PtAu2Sn4 in C2/m, #12 by ML-r2SCAN meta-GGA → interband imaginary permittivity ε″ at 2 eV 24.3